ML estimates for real and hypothetical materials (not first-principles results)

Q: What does ML-r²SCAN+rVV10 give for a film of InAs (110) on MgTiO₃ (0001)?
A: The shortest interfacial contact distance is 2.4 Å.

Task: estimate the ML-r²SCAN+rVV10 result for Ce₃LaO₄Cl₄ [Amm2].
Answer: electron effective mass along c 4 m0

Q: What does ML-r2SCAN give for SrMgAu2Al [I-4m2]?
A: The intensity reflection coefficient at 650 nm is 76 %.

Q: What does ML-r2SCAN give for HfScTiPt7 [Pmm2]?
A: The bare intraband plasma frequency ħω_p is 3.5 eV.

Q: What does ML-r²SCAN shifted to the HSE06 gap give for Ga₂AlNb₃Hf₃O₁₈ [P2/c]?
A: The n at 589 nm is 2.2.

Q: What does ML-r²SCAN+rVV10 give for Gd₆Rb₂N₂Te₇ [C2/m] (for T = 300 K)?
A: The median mean free path of heat carriers is 13 nm.

Task: estimate the ML-r2SCAN result for C11H6AgNO4 [P-1] (at 300 K).
Answer: thermal diffusivity α (lattice only) 0.9 mm²/s

Q: What does ML-r2SCAN give for Sn₂SmCu [Cmcm]?
A: The spectral position of the reflectivity minimum is 442 nm.